Rough figures, taken from calculations and perturbed at random.

In the approximate HSE06 + spin-orbit coupling description of the Ge/Si0.78125Ge0.09375Sn0.125 interface, pseudomorphic on Ge0.96875Sn0.03125(001), the band offset VBM(Ge) − VBM(Si0.78125Ge0.09375Sn0.125) is about 0.39 eV.
The approximate dielectric-dependent hybrid + spin-orbit coupling band offset VBM(β-Al0.75Ga1.25O3) − VBM(β-Al0.75In0.5Ga0.75O3) for the β-Ga1.25Al0.75O3/β-Al0.75In0.5Ga0.75O3 interface, pseudomorphic on β-Ga2O3(−201) (remark: this method failed a lab check: barrier for holes) is about -0.68 eV.
For the band offset VBM(AlAs0.75P0.25) − VBM(Al0.25Ga0.75As0.5P0.5) for AlAs0.75P0.25/Al0.25Ga0.75As0.5P0.5 on AlAs0.375P0.625(001), the approximate HSE06 + spin-orbit coupling value is about -0.43 eV.
If approximate HSE06 + spin-orbit coupling is used for the Cd0.9375Hg0.0625S/Hg0.375Mg0.625S0.8125Te0.1875 interface, pseudomorphic on Hg0.0625Cd0.9375S(001), the resulting band offset VBM(Hg0.0625Cd0.9375S) − VBM(Hg0.375Mg0.625S0.8125Te0.1875) is -0.6 eV.
